Approximate values from a learned model for known or invented materials

ML-r2SCAN gives Sn14.8Ge13.4In6.2O65.6 glass (remark: a learned potential made the glass) a low-frequency dielectric constant of 12.